# Learned estimates of DFT results for real and hypothetical materials

With ML-r²SCAN, we obtain for La and Zn on each other's sites in La5ZnGe2 [I4/mcm] (charge: 0) an E_f (close antisite pair) of 1.86 eV.
Calculations on orthorhombic CuPb2O4 [Imma, #74] with ML-r²SCAN+U yield an average electron effective mass of 1.31 mₑ.
With ML-r²SCAN, we obtain for monoclinic ZrPdB [C2, #5] an E_f of -0.75 eV per atom.
With ML-HSE06, we obtain for tetragonal K5AgO2Se [P4/mmm, #123] a predicted band gap Eg of 2.62 eV.
With ML-r²SCAN, we obtain for amorphous In49Sn46Al5 oxide (remark: a learned potential made the glass) a DC dielectric constant of 15.2.
With ML-r²SCAN+rVV10, we obtain for amorphous Ti61La31Co8 oxide (remark: a learned potential made the glass) a tensile modulus of 103 GPa.
With ML-r²SCAN, we obtain for orthorhombic Ti2RhIrIn4 [Amm2, #38] an E_f of -0.40 eV per atom.
With ML-r²SCAN, we obtain for a (11-22) slab of hexagonal Zr2MnCu6SiS6O4 [P6322, #182] an E_vac − E_VBM of 4.88 eV.